Estimated by a model fitted to DFT

With ML-predicted HSE06 hybrid DFT, we obtain for Zn on Zr's site next to interstitial Li in monoclinic ZrO2 [P21/c] a binding energy (positive if they attract) (Zn_Zr(0) + Li_i(+1) → Zn_Zr–Li_i(+1)) of 0.8 eV. With ML-HSE06 hybrid DFT, we obtain for a defect pair of Mg on the Hf site and Zn on the Hf site (MgHf–ZnHf) in monoclinic ordered Hf$_{0.5}$Zr$_{0.5}$O$_2$ [No. 7] (alloy in an ordered configuration) a binding energy (positive if they attract) (between neutral defects) of 1.47 eV. With ML-estimated HSE06 hybrid DFT, we obtain for Al on Si's site next to Cl on C's site in 3C-SiC [F-43m] a binding energy (positive if they attract) (Al_Si(-1) + Cl_C(+1) → Al_Si–Cl_C(0)) of 1.37 eV. Calculations on a defect pair of C on the Zn site and a Li interstitial (C$_{Zn}$–Li$_{i}$) in B4 zinc monoxide with surrogate HSE06 hybrid DFT yield a binding energy (positive if they attract) (between neutral defects) of 0.87 eV. Calculations on a defect pair of Mg on the Be site and Se on the O site (MgBe–SeO) in wurtzite beryllium monoxide with ML-estimated HSE06 hybrid DFT yield a binding energy (positive if they attract) (Fermi level at mid-gap) of 0.11 eV. With ML-HSE06 hybrid DFT, we obtain for a defect pair of Cl on the O site and a Cu interstitial (Cl$_{O}$–Cu$_{i}$) in sapphire (aluminium oxide) a binding energy (positive if they attract) (between neutral defects) of 2.62 eV. With ML-predicted HSE06 hybrid DFT, we obtain for a defect pair of an O monovacancy and a N interstitial (V$_{O}$–N$_{i}$) in monoclinic hafnium dioxide [No. 14] a binding energy (positive if they attract) (Fermi level at mid-gap) of 2.39 eV. Calculations on a defect pair of Li on a lattice site and Si on a lattice site (LiC–SiC) in cubic carbon (C) [No. 227] with estimated HSE06 hybrid DFT yield a binding energy (positive if they attract) (Li_C(-2) + Si_C(0) → Li_C–Si_C(-2)) of 0.55 eV. Calculations on Fe on Ga's site next to interstitial Cu in wurtzite GaN [P63mc] with estimated HSE06 hybrid DFT yield a binding energy (positive if they attract) (Fe_Ga(0) + Cu_i(+1) → Fe_Ga–Cu_i(+1)) of 0.33 eV. Calculations on a defect pair of Na on the Si site and a Li interstitial (Na$_{Si}$–Li$_{i}$) in quartz (silicon(IV) oxide) [No. 154] with ML-predicted HSE06 hybrid DFT yield a binding energy (positive if they attract) (between neutral defects) of 7.71 eV. Calculations on S on Si's site next to interstitial Ni in diamond cubic Si [Fd-3m] with estimated HSE06 hybrid DFT yield a binding energy (positive if they attract) (S_Si(+2) + Ni_i(0) → S_Si–Ni_i(+2)) of 0.05 eV. Calculations on a defect pair of F on the As site and the As self-interstitial (F$_{As}$–As$_{i}$) in cubic boron monoarsenide with estimated HSE06 hybrid DFT yield a binding energy (positive if they attract) (Fermi level at the valence band's top) of 1.74 eV. With ML-estimated HSE06 hybrid DFT, we obtain for a defect pair of Si on the Ge site and Ti on the Ge site (SiGe–TiGe) in rutile germanium oxide a binding energy (positive if they attract) (between neutral defects) of 0.03 eV. Calculations on a defect pair of C on the B site and a Cr interstitial (C$_{B}$–Cr$_{i}$) in hexagonal boron nitride with ML-predicted HSE06 hybrid DFT yield a binding energy (positive if they attract) (Fermi level at mid-gap) of 0.51 eV. Calculations on Si on Al's site next to W on Al's site in wurtzite AlN [P63mc] with ML-estimated HSE06 hybrid DFT yield a binding energy (positive if they attract) (Si_Al(+1) + W_Al(-2) + e⁻ → Si_Al–W_Al(-2)) of 1.36 eV. Calculations on a defect pair of Fe on the Sr site and a Li interstitial (Fe$_{Sr}$–Li$_{i}$) in antiferrodistortive strontium titanium oxide with ML-HSE06 hybrid DFT yield a binding energy (positive if they attract) (Fermi level at the conduction band's bottom) of 0.31 eV. Calculations on a defect pair of a Zn monovacancy and the S self-interstitial (V$_{Zn}$–S$_{i}$) in cubic zinc(II) sulfide with ML-HSE06 hybrid DFT yield a binding energy (positive if they attract) (v_Zn(-2) + S_i(0) → v_Zn–S_i(-2)) of 0.86 eV. With ML-predicted HSE06 hybrid DFT, we obtain for a defect pair of F on the O site and a Fe interstitial (F$_{O}$–Fe$_{i}$) in bixbyite indium sesquioxide a binding energy (positive if they attract) (F_O(+1) + Fe_i(0) → F_O–Fe_i(+1)) of 0.14 eV. Calculations on a defect pair of Li on the Si site and a H interstitial (Li$_{Si}$–H$_{i}$) in beta-trisilicon tetranitride with estimated HSE06 hybrid DFT yield a binding energy (positive if they attract) (Fermi level at the conduction band's bottom) of -1.09 eV. With estimated HSE06 hybrid DFT, we obtain for O on Ge's site next to S on Ge's site in diamond-cubic Ge [Fd-3m] a binding energy (positive if they attract) (between neutral defects) of 1.56 eV. With ML-estimated HSE06 hybrid DFT, we obtain for La on W's site next to O on Se's site in 2H-WSe2 [P63/mmc] a binding energy (positive if they attract) (Fermi level at mid-gap) of 0.93 eV. With ML-estimated HSE06 hybrid DFT, we obtain for a defect pair of a N interstitial and a Na interstitial (N$_{i}$–Na$_{i}$) in beta-gallia [No. 12] a binding energy (positive if they attract) (N_i(-1) + Na_i(+1) → N_i–Na_i(0)) of 0.92 eV. With ML-predicted HSE06 hybrid DFT, we obtain for a defect pair of Cl on the O site and S on the O site (ClO–SO) in anatase titanium(IV) oxide a binding energy (positive if they attract) (Cl_O(+1) + S_O(0) → Cl_O–S_O(+1)) of -0.02 eV. Calculations on a defect pair of Lu on the Si site and a C interstitial (Lu$_{Si}$–C$_{i}$) in orthorhombic disilicon dinitride oxide (Si$_2$N$_2$O) [No. 36] with ML-estimated HSE06 hybrid DFT yield a binding energy (positive if they attract) (Lu_Si(-1) + C_i(+1) → Lu_Si–C_i(0)) of 1.5 eV. With estimated HSE06 hybrid DFT, we obtain for a defect pair of Sr on the Ge site and a H interstitial (Sr$_{Ge}$–H$_{i}$) in zincblende Si$_{0.5}$Ge$_{0.5}$ [No. 216] (alloy in an ordered configuration) a binding energy (positive if they attract) (between neutral defects) of 1.51 eV. Calculations on Na replacing Sc adjacent to La replacing Sc in cubic Sc2O3 [Ia-3, no. 206] with ML-predicted HSE06 hybrid DFT yield a binding energy (positive if they attract) (between neutral defects) of 0.45 eV.